# Neural-network predictions for known or invented materials

Be6SiGe2O12 (#2) by ML-DFT (r2SCAN) -> B0 165 GPa
AlHf3N4 (#221) by ML-DFT (r2SCAN) -> B0 265 GPa
Hf2Be7V5Ni4 (#221) by ML-DFT (r2SCAN) -> B0 157 GPa
NaAuPO4 (I-4) by ML-r2SCAN+U -> B0 50 GPa
Ag13Zn2 (P-1) by ML-r2SCAN+rVV10 -> B0 111 GPa
ThSc6Zr2 (Cmcm) by ML-DFT (r2SCAN) -> B0 61 GPa
Sc5Hf2S2 (#64) by ML-DFT (r2SCAN) -> B0 83 GPa
LuTa2C3 (#127) by ML-DFT (r2SCAN) -> B0 264 GPa
Sr7BiSb2S2 (#12) by ML-r2SCAN+rVV10 -> B0 33 GPa
SnV2O7 (#4) by ML-DFT (r2SCAN) -> B0 36 GPa
Fe5Si5Pd6Pt4 (#225) by ML-DFT (r2SCAN) -> B0 192 GPa
Ba3Ni4Bi2Au2 (#146) by ML-DFT (r2SCAN) -> B0 57 GPa